Ca4Ho7ErTe8Se8 [P-1] by ML-r2SCAN+rVV10 → G 29 GPa
amorphous Sr51Si24Al15Y10 oxide by an ML model of a learned potential → density (d) 3.9 g cm⁻³
amorphous (SiO2)0.851(Al2O3)0.086(P2O5)0.063 by ML-DFT (r2SCAN) (remark: a learned potential made the glass) → DC dielectric constant 4.1
Au3Zn on Si(110), with segregated Y by ML-r2SCAN with HSE06 band edges (remark: this method failed a lab check) → electron Schottky barrier 0.6 eV
amorphous Sb48Ga39Si13 by ML-DFT (r2SCAN) (remark: a learned potential made the glass) → DC dielectric constant 22
Li3Zn3H12Ir2 [Pnma] by ML-HSE06+D3 → E_f -0.2 eV atom⁻¹
Fm-3m Ca(100) on F-43m InAs(110) by ML-r2SCAN+rVV10 with HSE06 band edges (remark: this method failed a lab check) → electron Schottky barrier -0.5 eV
CoSi on Ga2AsSb(110) by ML-DFT (r2SCAN) → interfacial energy σ 1.6 J/m^2